Task: estimate the ML-DFT-r2SCAN result for rhombohedral Nd₂Bi₁₂ScIrO₂₄ [R3̄] (remark: 4f levels left out).
Answer: estimated bandgap energy 1.65 eV

Task: estimate the ML-r2SCAN+rVV10 result for KCa4Cu8GaGe7 [I4mm].
Answer: estimated bandgap energy 0.00 eV